compound	symmetry	theory	heat of formation [eV atom⁻¹]
RuMn2Te2	Ibam	ML-r²SCAN+rVV10	-0.27
VAgB	Cmcm	ML-DFT (r2SCAN)	-0.35